Surrogate-model predictions

estimated HSE run on HfSiO4 (space group I41/amd), Sr on Hf's site next to interstitial H finished: complex binding energy (neutral pair from neutral constituents, isolated defects minus complex) = 5.88 eV
ML-predicted HSE run on HfZrO4 (HZO) (space group Pc), strontium-arsenic pair (SrHf–AsO), ordered alloy phase finished: complex binding energy (As_O^{+3} + Sr_Hf^{-2} → (As_O-Sr_Hf)^{+1}, isolated defects minus complex) = 1.65 eV
ML-estimated HSE run on monoclinic HfO2 (space group P21/c), Mn on Hf's site next to interstitial Co finished: complex binding energy (neutral pair from neutral constituents, isolated defects minus complex) = 3.94 eV
ML-predicted r²SCAN run on zircon-type ZrSiO4 (space group I41/amd), antimony interstitial migration, charge state -1 finished: migration barrier = 0.51 eV
ML-estimated HSE run on InP (indium(III) phosphide), sodium-lithium pair (NaIn–LiIn) finished: complex binding energy (Li_In^{-1} + Na_In^{0} → (Li_In-Na_In)^{-1}, isolated defects minus complex) = 0.83 eV
ML-r²SCAN run on SiC (space group P63mc), N migration by the vacancy mechanism, 4H, on Si's site, paired with a vacancy of Si, charge +2 finished: migration barrier = 6.66 eV
estimated HSE run on zinc-blende SiGe (space group F-43m), nitrogen-gallium pair (NSi–GaSi), ordered alloy phase finished: complex binding energy (neutral pair from neutral constituents, isolated defects minus complex) = 0.87 eV
ML-estimated HSE run on GaN (gallium(III) nitride), cobalt-vacancy pair (Co_i–V_N) finished: complex binding energy (V_N^{-1} + Co_i^{+1} → (V_N-Co_i)^{0}, isolated defects minus complex) = 2.08 eV
surrogate r²SCAN run on β-silicon nitride (space group P63/m), V_N-mediated As_N diffusion, charge state -1 finished: migration barrier = 4.85 eV
ML-HSE run on GaAs (gallium(III) arsenide), niobium-arsenic pair (NbGa–AsGa) (remark: shallow levels aren't counted) finished: (+1/+2) level relative to the valence band maximum = 0.56 eV
ML-estimated HSE run on alpha-quartz SiO2 (space group P3221), Br on O's site next to Zr on Si's site finished: complex binding energy (Br_O^{-1} + Zr_Si^{0} → (Br_O-Zr_Si)^{-1}, isolated defects minus complex) = 0.86 eV
ML-estimated HSE run on Cu2O (space group Pn-3m), Hf on Cu's site next to interstitial H (remark: shallow levels aren't counted) finished: (0/+1) level relative to the valence band maximum = 0.65 eV